Machine-learning estimates, not calculations

ML-predicted HSE06 gives a B_Hf substitution next to a missing Zr atom in HfZrO4 [Pc] (an ordered alloy) (remark: shallow levels aren't counted) a ε(-2/-3) above the valence band maximum of 1.85 eV.
surrogate HSE06 predicts that one La atom in place of a host Hf atom directly beside the N_i defect in polar orthorhombic HfO2 (remark: shallow levels aren't counted) has a 0/-2 level, VBM-referenced of 2.78 eV.
ML-predicted HSE06 predicts that Ge on Sr's site next to Sc on Ti's site in tetragonal SrTiO3 (remark: shallow levels aren't counted) has a transition level for -1/-3 relative to the VBM of 3.39 eV.
ML-HSE06 gives a complex of a C_O substitution and a vacancy on the germanium site in rutile GeO2 (remark: shallow levels aren't counted) a transition level above valence band (0/-1) of 2.69 eV.